Within ML-r2SCAN meta-GGA, Re9C (space group P-6m2) is found to have an estimated E_gap of 0.00 eV.
RbWO(PO4)Cl (space group P4/nmm) was studied in ML-r²SCAN+U, where its CBM effective mass equals 7.1 mₑ.
Ba2OTe (space group Cmcm) was studied in ML-r2SCAN meta-GGA, where its ε∞ equals 4.86.
Within ML-r²SCAN+rVV10, Fm-3m Mg2Ge(110) on Fm-3m RbBr(100) (remark: this method failed a lab check) is found to have a W_sep of 0.36 J m⁻².